Surrogate-model predictions

Q: What does ML-predicted HSE06 give for a Li_Si substitution beside a Be atom occupying a Si site in α-quartz SiO2?
A: The binding energy for Be_Si(-2) + Li_Si(-2) → Be_Si–Li_Si(-4) is -1.82 eV.

Task: estimate the ML-HSE06 result for the Be interstitial in charge state +2 in ZnSe (zinc-blende).
Answer: energy barrier for diffusion (excluding formation) 0.63 eV

Q: What does surrogate HSE06 give for the Ag_Hf-Mn_i pair in zircon-type HfSiO4?
A: The fixed-charge binding energy for Ag_Hf(-3) + Mn_i(+1) → Ag_Hf–Mn_i(-2) is 2.23 eV.

Q: What does surrogate HSE06 give for carbon substituting for arsenic paired with a Si_As substitution in zinc-blende AlAs (space group F-43m)?
A: The pair binding energy (C_As(-1) + Si_As(-1) → C_As–Si_As(-2)) is -0.36 eV.

Task: estimate the surrogate HSE06 result for the Mn_Ga-Ti_Ga pair in wurtzite GaN.
Answer: binding energy with the Fermi level at the conduction band's bottom 0.32 eV

Q: What does ML-predicted HSE06 give for an interstitial Na atom and Ti substituting for Hf on neighbouring sites in polar orthorhombic HfO2?
A: The complex binding energy for total charge -1 is 0.91 eV.

Q: What does ML-predicted HSE06 give for strontium at an indium site paired with a F_i interstitial in CuAu-I ordered InGaAs2 (space group P-4m2) (an ordered alloy)?
A: The charge-neutral pair binding energy is 0.85 eV.

Task: estimate the surrogate HSE06 result for interstitial Zn next to a single K interstitial in wurtzite ZnO.
Answer: binding energy of the complex formed via K_i(+1) + Zn_i(+2) + 2 e⁻ → K_i–Zn_i(+1) -0.39 eV